Compound & Space group & Case & Theory & Formation energy E$_{f}$ [eV] \\
\hline
Al$_{3}$O$_{3}$(PO$_{4}$) & R3m, #160 & neutral O vacancy (VO), O-rich limit & ML-r2SCAN & 5.1 \\